* Sr₁₀Sn₃Pb₂S₂₀ [No. 2]: ML-r2SCAN+rVV10 (remark: without LO-TO splitting) highest zone-center phonon 370 cm⁻¹
* Ba2Mg2Te2AsBr [P21/m]: ML-r2SCAN+rVV10 (remark: without LO-TO splitting) highest zone-center phonon 303 cm⁻¹
* MnRuAl2 [Fm-3m]: ML-DFT (r2SCAN) (remark: without LO-TO splitting) highest zone-center phonon 350 cm⁻¹
* magnesium manganese silicate [No. 62]: ML-r2SCAN+U (remark: without LO-TO splitting) highest zone-center phonon 976 cm⁻¹
* orthorhombic indium molybdate: ML-r2SCAN+U (remark: without LO-TO splitting) highest zone-center phonon 1021 cm⁻¹
* V₂YF₈ [No. 44]: ML-DFT (r2SCAN) (remark: without LO-TO splitting) highest zone-center phonon 585 cm⁻¹
* Ca₃Rh₂O₆ [No. 148]: ML-PBE0 (remark: without LO-TO splitting) highest zone-center phonon 610 cm⁻¹
* Zr₆Sn₂C [No. 14]: ML-DFT (r2SCAN) (remark: without LO-TO splitting) highest zone-center phonon 536 cm⁻¹
* Sc₆TeSF₁₄ [No. 156]: ML-r2SCAN+rVV10 (remark: without LO-TO splitting) highest zone-center phonon 568 cm⁻¹
* BaMn₂Te₄ [No. 227]: ML-r2SCAN+rVV10 (remark: without LO-TO splitting) highest zone-center phonon 210 cm⁻¹
* FrRbS₂ [No. 44]: ML-r2SCAN+rVV10 (remark: without LO-TO splitting) highest zone-center phonon 464 cm⁻¹
* C₈H₁₆Au₂N₈Pt [No. 2]: ML-r2SCAN+rVV10 (remark: without LO-TO splitting) highest zone-center phonon 3532 cm⁻¹
* NbOs3 [Pm-3m]: ML-DFT (r2SCAN) (remark: without LO-TO splitting) highest zone-center phonon 176 cm⁻¹
* LiFeCr₄O₁₀ [No. 4]: ML-r2SCAN+U (remark: without LO-TO splitting) highest zone-center phonon 748 cm⁻¹
* Ca₄Ti₂Pd₃F₂₇ [No. 5]: ML-DFT (r2SCAN) (remark: without LO-TO splitting) highest zone-center phonon 679 cm⁻¹
* Y2Pa3BiO12 [Ima2]: ML-DFT (r2SCAN) (remark: without LO-TO splitting) highest zone-center phonon 703 cm⁻¹
* CuMnSb2Se6 [C2]: ML-r2SCAN+rVV10 (remark: without LO-TO splitting) highest zone-center phonon 235 cm⁻¹
* Zn2Si2As3P [C2]: ML-DFT (r2SCAN) (remark: without LO-TO splitting) highest zone-center phonon 451 cm⁻¹
* In₂Ga₃As₅ [No. 44]: ML-r2SCANh (remark: without LO-TO splitting) highest zone-center phonon 263 cm⁻¹
* Sr₆YFe(BO₃)₆ [No. 148]: ML-r2SCAN+U (remark: without LO-TO splitting) highest zone-center phonon 1346 cm⁻¹
* SrV₂Fe₂S₈ [No. 8]: ML-r2SCAN0 (remark: without LO-TO splitting) highest zone-center phonon 482 cm⁻¹
* Li₂Fe₃O₅ [No. 12]: ML-r2SCAN+U+rVV10 (remark: without LO-TO splitting) highest zone-center phonon 603 cm⁻¹
* Ti2GeO6 [Pnnm]: ML-DFT (r2SCAN) (remark: without LO-TO splitting) highest zone-center phonon 817 cm⁻¹
* Si₄F₇FrO₂ [No. 14]: ML-r2SCAN+rVV10 (remark: without LO-TO splitting) highest zone-center phonon 1057 cm⁻¹
* Cs₂PBr₅ [No. 107]: ML-hybrid DFT (HSE06) (remark: without LO-TO splitting) highest zone-center phonon 373 cm⁻¹
* lithium strontium phosphate [No. 159]: ML-DFT (r2SCAN) (remark: without LO-TO splitting) highest zone-center phonon 1113 cm⁻¹
* SnPt(PO₄)₂ [No. 11]: ML-r2SCAN+U (remark: without LO-TO splitting) highest zone-center phonon 1239 cm⁻¹
* Mn₅Ge₄O₁₈ [No. 113]: ML-DFT (r2SCAN) (remark: without LO-TO splitting) highest zone-center phonon 845 cm⁻¹
* Na₄Li(WN₂)₂(N₃) [No. 139]: ML-DFT (r2SCAN) (remark: without LO-TO splitting) highest zone-center phonon 1247 cm⁻¹
* Sc₃FeO₆ [No. 36]: ML-r2SCAN0 (remark: without LO-TO splitting) highest zone-center phonon 735 cm⁻¹
* Ba₂SmSbO₆ [No. 14]: ML-DFT (r2SCAN) (remark: without LO-TO splitting) highest zone-center phonon 746 cm⁻¹
* ZnGaAlSe₄ [No. 82]: ML-DFT (r2SCAN) (remark: without LO-TO splitting) highest zone-center phonon 358 cm⁻¹